Estimated by a model fitted to DFT

| Compound | Theory | Remark | Result |
|---|---|---|---|
| SrWO4(112)/RbCl(100) interface | surrogate r²SCAN+rVV10 | - | separation work 0.45 J m-2 |
| HgIn(01-12)/FeCo(110) interface | surrogate r²SCAN+rVV10 | - | separation work 2.37 J m-2 |
| HoHg(110)/CdUO4(010) interface | surrogate r²SCAN+rVV10 | this method failed a lab check: work of separation | separation work 2.69 J m-2 |
| Ni3C(10-14)/KCl(100) interface | surrogate r²SCAN+rVV10 | this method failed a lab check: work of separation | separation work 0.75 J m-2 |
| TaB2(0001)/Gd2BiO2(001) interface | surrogate r²SCAN+rVV10 | - | separation work 3.06 J m-2 |
| RuSb2(101)/CaSc2O4(001) interface | surrogate r²SCAN+rVV10 | - | separation work 1.03 J m-2 |
| Re(0001) on V-ended V3Si(001) (A15 structure) | surrogate r²SCAN+rVV10 | this method has passed no lab check, and failed one on pairs that react | ideal work of separation (W_sep) 4.87 J m-2 |
| HoS(100)/Cu2SnTe3(010) interface | surrogate r²SCAN+rVV10 | - | separation work 0.84 J m-2 |
| Ti2GaC(0001)/KrF2(101) interface | surrogate r²SCAN+rVV10 | this method failed a lab check: work of separation | separation work 9.6 J m-2 |
| NiGe(011)/SmSF(001) interface | surrogate r²SCAN+rVV10 | this method failed a lab check: work of separation | separation work 0.87 J m-2 |
| Ti3SiC2(0001)/Nb2AlC(0001) interface | surrogate r²SCAN+rVV10 | - | separation work 5.87 J m-2 |
| body-centered cubic W(111)/FeSn(10-10) interface | surrogate r²SCAN+rVV10 | - | separation work 3.68 J m-2 |